Surrogate-model predictions

Crystal & Symmetry & System & Theory & Remark & Result \\
\hline
HfO2 & P21/c & Se_O-V_O pair with charge +2, monoclinic & ML-estimated r2SCAN & - & energy barrier for diffusion (excluding formation) 2.76 eV \\
crystalline InGaZnO4, with Ga and Zn ordered in rows & - & substitutional S on the O sublattice beside Ca substituting for In & ML-predicted HSE06 & - & binding energy of the neutral pair 0.92 eV \\
HfZrO4 & Pc & interstitial Na atom directly beside Fe substituting for Hf, an ordered alloy & surrogate HSE06 & - & binding energy for E_F pinned at the conduction band's bottom 0.79 eV \\
4H-SiC & P63mc & Ga_C-P_C pair & estimated HSE06 & shallow levels aren't counted & transition level below conduction band (+2/+1) 2.83 eV \\
alpha-quartz SiO2 & P3221 & nearest-neighbor pair of a Li_i interstitial and Sc at a Si site & surrogate HSE06 & - & binding energy (positive if they attract) (Sc_Si(-1) + Li_i(+1) → Sc_Si–Li_i(0)) 1.39 eV \\
cubic CdTe & - & sulfur substituting for tellurium beside an iodine atom occupying a tellurium site & ML-estimated HSE06 & - & binding energy evaluated at the valence band's top 0.08 eV \\
molybdenite (MoS2) & P63/mmc & Ge substituting for Mo paired with In at a Mo site & ML-predicted HSE06 & - & pair binding energy for a Fermi level at the conduction band's bottom -1.14 eV \\
tetragonal SrTiO3 & I4/mcm & 1NN complex of one Ti atom in place of a host O atom with Zn occupying one Ti site & ML-predicted HSE06 & shallow levels aren't counted & transition level above valence band (0/-1) 3.03 eV \\
rock-salt MgO & - & N on O's site next to interstitial Ni & ML-predicted HSE06 & shallow levels aren't counted & transition level above valence band (0/-1) 4.85 eV \\
anatase TiO2 & - & interstitial Cr atoms in the +2 charge state & ML-estimated r2SCAN & - & hopping barrier for long-range diffusion 0.96 eV \\
β-Si3N4 & - & Zr occupying one Si site next to substitutional Ta on the Si site & ML-estimated HSE06 & - & Fermi-level-dependent binding energy at the conduction band's bottom -0.21 eV \\
ZnTe & - & diffusing Co interstitials carrying total charge -1, zinc-blende & surrogate r2SCAN & - & migration barrier 0.52 eV \\